Values estimated by a neural network for known or invented materials (not calculations)

Task: estimate the ML-r2SCAN result for Sb4Ga in I4/m.
Answer: elastic shear modulus 20.0 GPa

Task: estimate the ML-r2SCAN result for Mg2ZrPd in F-43m.
Answer: elastic shear modulus 41.7 GPa